Estimated by a model fitted to DFT

We ran ML-estimated HSE06 on the 1NN complex of a vacancy on the Sn sublattice with the Ti-on-Sn substitution in rutile SnO2 (P42/mnm) (remark: shallow levels aren't counted) and found that its transition level above valence band (+1/0) is 0.94 eV.
We ran ML-estimated HSE06 on a single Nb atom replacing Hf with the I_O substitutional defect as its nearest neighbour in monoclinic HfO2 (P21/c) and found that its binding energy (attraction positive) for I_O(+1) + Nb_Hf(-1) → I_O–Nb_Hf(0) is 1.04 eV.